{"formula": "CaLa₂Au₂", "sg": "No. 127", "case": "(310) surface", "xc": "ML-DFT (r2SCAN)", "work function Φ [eV]": 2.9}